- Gd3In2RhI12F6 in P-1: ML-r²SCAN+rVV10 shifted to the HSE06 gap refractive index extrapolated to infinite wavelength 2.1
- Fr2LiLaI6 (francium lithium lanthanum iodide) in Fm-3m: ML-r²SCAN+rVV10 shifted to the HSE06 gap refractive index extrapolated to infinite wavelength 1.9
- KIF6 in R-3: ML-r²SCAN shifted to the HSE06 gap + SOC refractive index extrapolated to infinite wavelength 1.7
- BaSr2MgSi2O8 in P-3m1: ML-r²SCAN shifted to the HSE06 gap refractive index extrapolated to infinite wavelength 1.7